Machine-learning estimates, not calculations

[ML-predicted r2SCAN+rVV10] P63/mmc Re(10-11) on Fm-3m NaCl(110) (remark: this method failed a lab check: work of separation): interface separation energy = 0.61 J m⁻²
[ML-predicted r2SCAN+rVV10] hexagonal Pt2Ge(10-10)/cubic cesium lead fluoride (100) stack (remark: this method failed a lab check: work of separation): interface separation energy = 0.69 J m⁻²
[ML-predicted r2SCAN+rVV10] aluminum fluoride (10−10)/zinc(0001) interface (remark: this method failed a lab check: a work of adhesion's change between two substrates): work of interfacial separation per unit area = 0.2 J m⁻²
[ML-predicted r2SCAN+rVV10] cubic Na3OCl(100)/tetragonal barium orthoplumbate (001) stack: interface separation energy = 1.17 J m⁻²
[ML-predicted r2SCAN+rVV10] Al(001) on V-ended SrVO3(001) (cubic perovskite structure) (remark: this method has passed no lab check, and failed one on pairs that react): work of interfacial separation per unit area = 1.59 J m⁻²
[ML-predicted r2SCAN+rVV10] Pnma MoGe2(001) on Fm-3m PtSn2(110): interface separation energy = 2.1 J m⁻²
[ML-predicted r2SCAN+rVV10] cubic copper(100)/orthorhombic CaTi2O4(021) stack: interface separation energy = 2.57 J m⁻²
[ML-predicted r2SCAN+rVV10] cubic ZrW2(110)/cubic V3Ge(110) stack: interface separation energy = 5.88 J m⁻²